Learned estimates of DFT results for known or invented materials (not first-principles results):

- ScTa$_{3}$O$_{9}$ (Cc, monoclinic), temperature: 300 K: ML-r²SCAN phonon thermal conductivity of the isotopically pure crystal 4 W/m-K
- Ga$_{5}$As$_{3}$S$_{3}$ (Pmm2, orthorhombic), temperature: 300 K: ML-r²SCAN phonon thermal conductivity of the isotopically pure crystal 13 W/m-K
- dipotassium telluride (P4$_{2}$/mnm, tetragonal), temperature: 300 K: ML-r²SCAN phonon thermal conductivity of the isotopically pure crystal 1.4 W/m-K
- K$_{3}$AsSeS$_{3}$ (R3c, rhombohedral), temperature: 300 K: ML-r2SCAN+rVV10 phonon thermal conductivity of the isotopically pure crystal 0.5 W/m-K
- Bi$_{2}$HfS$_{5}$ (Cmcm, orthorhombic), temperature: 300 K: ML-r2SCAN+rVV10 phonon thermal conductivity of the isotopically pure crystal 1.9 W/m-K
- terbium disulfide (P2$_{1}$/c, monoclinic), temperature: 300 K: ML-r²SCAN phonon thermal conductivity of the isotopically pure crystal 2.9 W/m-K
- NiWO4 (Pbcn): ML-r²SCAN lattice contribution to the thermal conductivity at room temperature (directional average, single isotope per element, r2SCAN + BTE) 7 W/m-K
- AcZnSbO (Ibam, orthorhombic), temperature: 300 K: ML-r²SCAN phonon thermal conductivity of the isotopically pure crystal 2.9 W/m-K